Machine-learning estimates, not calculations

## rock-salt MgO, Sr at a site normally held by Mg paired with Sb substituting for Mg at nearest-neighbour distance
ML-predicted HSE06 results
binding energy at E_F = the conduction band's bottom: 0.27 eV

## bixbyite In2O3, 1NN complex of P occupying one In site with Cl occupying one O site
estimated HSE06 results
binding energy (positive if they attract) (between neutral defects): 0.73 eV

## low quartz (SiO2), single N atom replacing O in the first coordination shell of O on the Si sublattice
surrogate HSE06 results
binding energy for all-neutral constituents: 2.98 eV

## α-SnO (space group P4/nmm), Li_Sn-N_O complex
estimated HSE06 results
binding energy (positive if they attract) (Li_Sn(-1) + N_O(-1) + h⁺ → Li_Sn–N_O(-1)): 0.06 eV

## c-Si, extra Si atom between lattice sites and an interstitial N atom on neighbouring sites
estimated HSE06 results
neutral complex dissociation energy: 3.02 eV

## cubic diamond (C), Sb_C-Sn_C pair
ML-estimated HSE06 results
defect-pair binding energy for Sb_C(+1) + Sn_C(0) + h⁺ → Sb_C–Sn_C(+2): -3.04 eV

## β-Si3N4, Ge at a site normally held by Si with Se occupying one N site as its nearest neighbour
surrogate HSE06 results
binding energy (positive if they attract) (Ge_Si(0) + Se_N(+1) → Ge_Si–Se_N(+1)): 0.04 eV

## monoclinic HfO2, Mo replacing a Hf atom paired with a K interstitial
ML-estimated HSE06 results
neutral binding energy: 1.54 eV